Estimates, from a fitted model

For each compound: ML-estimated formation energy [eV/atom]; ML-estimated incompressibility [GPa]; ML-estimated volume per atom [Å³]; ML-estimated thermal conductivity λ [W/(m K)]
MoOI4: -0.63, 15.6, 32.6, 0.97
Na₂PtI₄: -0.91, 12.2, 36.6, 0.70
Cu₃BiSe₄: -0.23, 61, 22.9, 4.34
PO₃: -2.06, 23.3, 13.70, 5.7
Er₆Br₇: -1.63, 31.9, 28.9, 1.35
CsGaPb₂Br₈: -1.19, 12.9, 34.9, 0.278
Na₄CdF₆: -2.81, 45.3, 13.32, 2.67
Sr₂TeO₅: -2.46, 112, 13.94, 1.87
Eu₂FeSe₄: -1.48, 54, 24.9, 1.39
TlAuSe₂: -0.17, 33.9, 26.2, 0.75
CaGeN₂: -0.84, 126, 13.22, 13.4
Ni₃SeO₆: -1.17, 152, 10.44, 5.7
BaCeTiS5: -2.03, 51, 23.7, 0.77
FeAg₂SnTe₄: -0.14, 39.2, 30.6, 1.00
Nb₅Sn: -0.14, 170, 18.31, 10.6
Li₂HfS₃: -1.73, 49.0, 17.70, 1.85
Pba2 Na3Sb5O14: -1.75, 122, 12.18, 5.1
BePtO₃: -1.57, 226, 9.30, 26.9
Cs₀.₈Na₀.₂ClO₄: -0.73, 16.6, 18.17, 0.96
CoI₃: -0.26, 14.0, 33.9, 1.08
AgSe: -0.10, 40.8, 22.7, 2.35
Cmcm Y3Ga5: -0.73, 76, 21.4, 13.1
Bi₃Tb: -0.54, 54, 29.3, 16.2
LiC3: 0.05, 59, 10.05, 23.9